## triclinic RbCl$_{5}$ in P-1, triclinic, (001) slab
ML-r2SCAN+rVV10 results
E$_{vac}$ − E$_{VBM}$: 6.68 eV